The numbers that follow are not calculations or measurements: all are machine-learned estimates of what the specified method would give. Some random noise has been added.

The binding energy (positive if they attract) (between neutral defects) for P on Ge's site next to S on Ge's site in zinc-blende SiGe (F-43m, an ordered alloy), according to ML-HSE, is about 0.6 eV.
The ML-HSE binding energy (positive if they attract) (between neutral defects) for the sulfur–palladium complex (S_i–Pd_i) in zinc blende Si0.5Ge0.5 (F-43m, ordered alloy) is 0.7 eV.
For a system consisting of vanadium on a lattice site next to a S interstitial defect in silicon (Si), the ML-HSE binding energy (positive if they attract) (between neutral defects) is 2.37 eV.
Our ML-HSE estimate of the binding energy E<sub>b</sub> for neutral defects (> 0 is attractive) for interstitial Fe neighboring substitutional Ag in diamond-cubic Ge (Fd-3m) is 1.37 eV.
Here the association energy (> 0 is attractive) for neutral pair from neutral constituents for As on Ge's site next to interstitial Co in diamond-cubic Ge (Fd-3m) is given by ML-HSE as about 0.7 eV.
